Learned estimates of DFT results for real and hypothetical materials:

β-AlxIn1−xGaO3 (x = 0.5)/β-AlInxGa1−xO3 (x = 0.25), strained to β-Ga2O3 (010) was studied in an ML model of a dielectric-dependent hybrid with spin–orbit coupling (remark: this method failed a lab check), where its electron barrier from the first layer into the second layer equals 0.7 eV. Within ML-DFT-r2SCAN, Mg/ZnO(10-10) is found to have an interfacial energy γ of -6.1 J m⁻². Within ML-RPBE, the (110) surface of U3Ni6Ge2 (Im-3m) is found to have an E_ads(O) from RPBE of -2.3 eV. Within ML-r2SCAN+rVV10 with HSE06 band edges, single-layer h-BN in contact with Ta(111) (remark: this method failed a lab check) is found to have an n-SBH of 1.5 eV. Within ML-r2SCAN+rVV10 with HSE06 band edges, hexagonal PbI2(0001) [4H polytype] deposited on orthorhombic GdAlO3(100) (remark: 4f levels left out) is found to have a hole barrier from the film into the substrate of 1.1 eV. the iron scandium indium oxide FeScIn2O6 (R3) (temp. 300 K) was studied in ML-r2SCAN+U, where its phonon thermal conductivity of the isotopically pure crystal equals 10 W m-1 K-1. Rh2Ge/GaP(001) was studied in ML-DFT-r2SCAN, where its interfacial energy γ equals 0.6 J m⁻². Within ML-r2SCAN, without spin-orbit coupling, over all directions, Be6 La2 Mg4 O15 Sn1 (P4/nmm) is found to have a conduction-band effective mass of 0.6 m_e. amorphous Cu80Y20 was studied in ML-DFT-r2SCAN (remark: a learned potential made the glass; the modulus is about 15% above a fully relaxed glass's), where its elastic modulus (E) equals 71 GPa. amorphous As19Al17Ge22Ga42 was studied in ML-DFT-HSE06 (remark: a learned potential made the glass), where its predicted E_gap (excl. tail states) equals 2.0 eV. Within ML-DFT-r2SCAN, the Ca-Mg-Au compound CaMgAu2 (Pnma) is found to have a plasma frequency of 4.4 eV. Within ML-DFT-r2SCAN, Sc3RuC4 on GaSb(001) is found to have an interfacial energy γ of 0.0 J m⁻². The (001) surface plane of aluminum tantalum sulfide Al3Ta8S16 (Pmna) was studied in ML-r2SCAN+rVV10, where its workfunction equals 4.8 eV. Within ML-DFT-r2SCAN, V_O^{0} in gadolinium copper oxide Gd2CuO6 (P4_2/mnm) (at the O-rich extreme) is found to have an E_form of 0.2 eV. the magnesium aluminum sulfide Mg6AlS8 (Fm-3m) was studied in ML-DFT-HSE06, where its predicted band gap equals 0.0 eV. Within ML-r2SCANh, ordered In0.4Ga0.6As (C2) (remark: without LO-TO splitting) is found to have a highest-frequency Γ mode without LO–TO splitting of 260 1/cm. Within ML-DFT-r2SCAN, the Hf-Mg compound HfMg (Pm-3m) is found to have a ρ(300 K) of 24 μΩ·cm. Within ML-r2SCAN+rVV10 with HSE06 band edges, the rutile IrO2(101)/rhombohedral KLaS2(10-14) interface (remark: this method failed a lab check) is found to have an n-SBH of 1.8 eV. the strontium indium bismuth nitride Sr2InBiN (P4/mmm) was studied in ML-r2SCAN+rVV10, where its predicted band gap equals 0.0 eV. Within ML-DFT-HSE06, Fr3Pb2F7 (I4/mmm) is found to have a predicted band gap of 4.2 eV. Within ML-r2SCAN+rVV10, glassy Ge0.43In0.41Zn0.16O1.635 (remark: a learned potential made the glass) is found to have an E_form of -1.7 eV per atom. The Am–La antisite pair in lanthanum americium hafnium oxide LaAmHf2O7 (C2/m) (charge: 0) was studied in ML-DFT-r2SCAN, where its antisite pair formation energy (nearby sites) equals 0.5 eV. Within ML-HSE06 with spin–orbit coupling, GaAs/In0.125Al0.875As0.0625P0.9375 on GaAs(001) (remark: this method failed a lab check) is found to have an electron barrier from the first layer into the second layer of -0.2 eV. amorphous Sb85La15 oxide was studied in an ML model of a learned potential, where its ρ equals 4.7 g cm⁻³.